Rough figures, taken from calculations and perturbed at random.

In this work, the free energy of segregation to grain boundaries for the Mo host with H solute at T = 600 K at the approximate r2SCAN level is about -0.89 eV.
Question: For tetragonal BaAl2Te4(100)/tetragonal InGaSb2(100) [zincblende (110)], what is the conduction offset (film less substrate) in approximate r²SCAN+rVV10 with HSE06 band edges? Answer: about 0.51 eV.
Turning to the junction between the In0.25Ga0.75As layer and the underlying (001)-oriented GaAs, the approximate HSE06 conduction band offset (In0.25Ga0.75As less GaAs) amounts to about -0.39 eV.
What does approximate r²SCAN+rVV10 give for the unrelaxed work of separation of monolayer h-BN on W(110)? about 2.31 J/m².
According to approximate r²SCAN (VASP, unrelaxed), the segregation energy from the bulk for a-Ti0.50Si0.50/Si contact sample #6 with Si-site Al in the film (site #4, neighbors 6 × Ti, 1 × Si) equals -0.6 eV.
For a system consisting of hexagonal NbN(10-10) on top of tetragonal HfSiS(001), the approximate r²SCAN+rVV10 work of separation is about 0.4 J/m².
The entry for Fd-3m ZnGa2O4(100) on P4/nmm BaHfN2(001) records the approximate r²SCAN+rVV10 work of separation as 1.44 J/m².
As for As on Ga's site next to Sn on Ga's site in zinc-blende GaAs (F-43m), the binding energy (positive if they attract) (As_Ga(0) + Sn_Ga(+1) + e⁻ → As_Ga–Sn_Ga(0)) with approximate HSE06 comes out at about 0.2 eV.
For the hole barrier for SiO2(101) [I-42d] with a tetragonal TiAl(101) overlayer (remark: this method failed a lab check: a barrier's change between two metals on one substrate), the approximate r²SCAN+rVV10 with HSE06 band edges value is 5.69 eV.
Estimated conduction offset (film less substrate) for zinc-blende BN(110)/cubic SrN2O6(110) (approximate r²SCAN+rVV10 with HSE06 band edges): 2.49 eV.
We report the approximate r²SCAN (Ansatz, relaxing) segregation energy per defect for a Σ5(310) grain boundary in Cu with S in hole 1 and O for its roomy atom as about -0.78 eV.
Within the approximate HSE06 approximation, the energy relative to the main interface site (in place of N, in the second atomic layer of GaN) for Bi in place of N at the interface of AlN on GaN(0001) (2.85×10¹⁴ per cm²) takes the value about -0.02 eV.
